These calculated values have been blurred a little, so none is exact

HfO2 [Pca21], substitutional yttrium on the hafnium sublattice next to yttrium replacing a hafnium atom by approximate HSE06 → binding energy (positive if they attract) (Y_Hf(0) + Y_Hf(0) → Y_Hf–Y_Hf(0)) 0.26 eV
α-Al2O3, Si at a site normally held by Al next to one N atom in place of a host O atom by approximate HSE06 → energy gain upon N_O(+1) + Si_Al(+1) → N_O–Si_Al(+2) -0.52 eV
alpha-quartz SiO2 [P3221], C on the Si site paired with an extra, interstitial Cu atom by approximate HSE06 (remark: C_Si–Cu_i(-2) can rearrange into a lower defect; the host may rearrange around C_Si–Cu_i(-2); some electrons of C_Si–Cu_i(-2) may be the host's own; C_Si–Cu_i can rearrange into a lower defect; the host may rearrange around Cu_i(-1)) → binding energy associated with C_Si(0) + Cu_i(-1) + e⁻ → C_Si–Cu_i(-2) 1.82 eV
wurtzite GaN, Al on Ga's site next to Li on Ga's site by approximate HSE06 → binding energy (positive if they attract) (Al_Ga(0) + Li_Ga(+1) → Al_Ga–Li_Ga(+1)) 0.29 eV
monoclinic ZrO2 [P21/c], complex of a Ga_Zr substitution and substitutional strontium on the zirconium sublattice by approximate HSE06 → pair binding energy for a Fermi level at the conduction band's bottom -0.15 eV